Output of a DFT surrogate for real and hypothetical materials (not first-principles results)

Na(H3AsO4)(HSO4) in No. 4 | ML-r2SCAN and r2SCAN+rVV10 | highest polar longitudinal optical phonon frequency 3308 1/cm
PbWO4 in Pnma | ML-r2SCAN and r2SCAN+rVV10 | highest polar longitudinal optical phonon frequency 962 1/cm
Ba4FeSbO8 in P-1 | ML-r2SCAN+U and HSE06 | highest polar longitudinal optical phonon frequency 700 1/cm
Mn(OLi)Cl in No. 12 | ML-r2SCAN and r2SCAN+rVV10 | highest polar longitudinal optical phonon frequency 613 1/cm
Li2Ca3Ta2O9 in R32 | ML-DFT-r2SCAN | highest polar longitudinal optical phonon frequency 824 1/cm
Sr3SiO4F2 in No. 62 | ML-r2SCAN+U and HSE06 | highest polar longitudinal optical phonon frequency 980 1/cm
NaZnP in No. 129 | ML-DFT-r2SCAN | highest polar longitudinal optical phonon frequency 319 1/cm
Be(H2PO2)2 in Pmma | ML-r2SCAN and r2SCAN+rVV10 | highest polar longitudinal optical phonon frequency 2527 1/cm
Sn2GeMoO8 in No. 44 | ML-DFT-r2SCAN | highest polar longitudinal optical phonon frequency 786 1/cm
Co2Zr3O8 in No. 31 | ML-r2SCAN+U and PBEsol+U | highest polar longitudinal optical phonon frequency 732 1/cm
HfTi3NbBiO12 in P21/c | ML-DFT-r2SCAN | highest polar longitudinal optical phonon frequency 862 1/cm
RbYSe2 in No. 166 | ML-r2SCAN and r2SCAN+rVV10 | highest polar longitudinal optical phonon frequency 227 1/cm
Er2Ru2S7 in I4mm | ML-PBEsol+U | highest polar longitudinal optical phonon frequency 436 1/cm
KLaSe2 in No. 166 | ML-r2SCAN and r2SCAN+rVV10 | highest polar longitudinal optical phonon frequency 205 1/cm
CrSnVO6 in No. 102 | ML-r2SCAN+U and HSE06 | highest polar longitudinal optical phonon frequency 788 1/cm
Na4Li2Se3O9 in No. 14 | ML-DFT-r2SCAN | highest polar longitudinal optical phonon frequency 867 1/cm